Estimated by a model fitted to DFT

## HfO2 (P21/c), Ni on Hf moving with a neighbouring V_Hf in charge state +2, monoclinic
estimated r2SCAN results
rate-limiting migration barrier: 3.22 eV